Source of all values: a machine-learned model estimating the named method's output, not calculations or measurements. Some random noise has been added.

Checked the ML-predicted HSE06 binding energy (neutral pair from neutral constituents, > 0 is attractive) for F on Si's site next to Zn on Si's site in diamond cubic Si (Fd-3m) and got 2.2 eV.
For the total neutral-cluster binding energy of a dopant-vacancy complex of composition Be2SnV in diamond-cubic Ge (Fd-3m), ML-predicted HSE06 yields 1.9 eV.
The predicted pairing energy (energy released on pairing) for neutral pair from neutral constituents for the Au–Mn complex (Au_Si–Mn_i) in zinc-blende Si0.5Ge0.5 (an ordered alloy), using ML-predicted HSE06, is about 1.76 eV.
For an Al–Pd defect pair (Alᵢ–Pdᵢ) in diamond cubic silicon, the ML-predicted HSE06 pair binding energy for neutral defects (positive = bound) is 1.0 eV.
The ML-predicted HSE06 prediction for the pairing energy for neutral pair from neutral constituents (positive if bound) of the (Ta(Ge) + Cd(Ge)) complex in Ge is 0.9 eV.
With the ML-predicted HSE06 functional, the binding energy (positive if they attract) (between neutral defects) for Mg on Si's site next to interstitial Zr in diamond cubic Si (Fd-3m) works out to 2.5 eV.
